Estimates from a network trained on simulations (not simulated directly):

* cubic lead selenide (110)/rhombohedral antimony telluride (0001): ML-r2SCAN+rVV10 (remark: this method failed a lab check) interface separation energy 0.37 J/m^2
* zinc-blende beryllium telluride (100)/rhombohedral rhodium trifluoride (01-12): ML-r2SCAN+rVV10 (remark: this method failed a lab check) interface separation energy 2.55 J/m^2